crystal	symmetry	functional	remark	highest phonon wavenumber at q = 0 (without LO–TO splitting) [cm^-1]
HgS	P3221	ML-r²SCAN+rVV10	without LO-TO splitting	340
K2WO2S2	C2/c	ML-r²SCAN+rVV10	without LO-TO splitting	915
Cd4 O5 Sr1	#87	ML-DFT-HSE06	without LO-TO splitting	436
Au5 Cu1 Pd1	#65	ML-DFT-r2SCAN	without LO-TO splitting	192
Mg3 O7 Sn2	#36	ML-DFT-r2SCAN	without LO-TO splitting	723
Cs1 Er1 O6 Pu1 Rb1	#22	ML-r²SCAN+U	without LO-TO splitting	752
O15 Ra1 Ru2 Sr3 Te2	#160	ML-PBEsol+U	without LO-TO splitting	768
As1 In3 S6	#8	ML-r²SCAN+rVV10	without LO-TO splitting	372
tellurium disulfide	#194	ML-HSE06+D3	without LO-TO splitting	360
Cd1 F6 Mg1 Na2	#14	ML-DFT-r2SCAN	without LO-TO splitting	517
Na1 Pr1 Te4	#125	ML-r²SCAN+rVV10	without LO-TO splitting	188
Ag3IrI2F6	P-31m	ML-DFT-r2SCAN	without LO-TO splitting	508